ScRuSi (Pnma) / ML-r²SCAN / lowest plasma frequency 2.36 eV
C9H19O5Bi (P-1) / ML-r²SCAN+rVV10 shifted to the HSE06 gap / efficiency of an ideal solar cell 0.5 μm thick by direct absorption 0.0 %
Sc2In5CoPt3Rh8 (Cm) / ML-r²SCAN / rms Fermi velocity 3.84 ×10⁵ m/s
Y3Ni2Sc (P4/mmm) / ML-r²SCAN / width of hyperbolic range 0.000 eV
Mg2Pd intermetallic (I4/mcm) / ML-r²SCAN / mean interband ε2 from 800 to 2500 nm 31.2
Cs2RbMg2H7 (I4/mmm) / ML-r²SCAN / distance to the next conduction band 0.40 eV
Bi2TeSe5 (Cmcm) / ML-r²SCAN+SOC / r2SCAN gap with the coupling 0.11 eV
Y4HfNSe2 (P2/m) / ML-r²SCAN / lowest plasma frequency 2.03 eV